formula	symmetry	functional	transverse elastic wave velocity vt [km s⁻¹]
Al₆IrBa	P4/mmm	ML-DFT (r2SCAN)	3.11
PtIrGa₃Al₃F₈	Amm2	ML-DFT (r2SCAN)	2.39
Pt₄PdTiMg₆	P6₃/mmc	ML-DFT (r2SCAN)	2.18
PdPtZn₂Mg₄	R3̄m	ML-DFT (r2SCAN)	2.35
BaSr5Al4	P4/mmm	ML-DFT (r2SCAN)	2.28
Mn₆RhTa₂	P3̄1m	ML-r2SCAN+rVV10	3.03
CuCaS₂	P1̄	ML-DFT (r2SCAN)	2.69
Sr₂Ca₂O₅	Pbam	ML-r2SCAN+U	3.41
barium orthoarsenate (Ba₃(AsO₄)₂)	R3̄m	ML-DFT (r2SCAN)	2.55
Fe₂Ge₂O₉H₄	P1	ML-r2SCAN+rVV10	3.02
Sc2Pd4ZnSi	Amm2	ML-DFT (r2SCAN)	2.30
Pb₄SnAl₃Ba₁₆	P4/mmm	ML-DFT (r2SCAN)	1.55
CuPtY₂	Amm2	ML-DFT (r2SCAN)	1.83
Pt₁₂CuLa₄	Im3̄m	ML-DFT (r2SCAN)	1.57
GaZn₅Ca	P4/mmm	ML-DFT (r2SCAN)	2.11
Sr2PdZnAl6	R-3	ML-DFT (r2SCAN)	3.05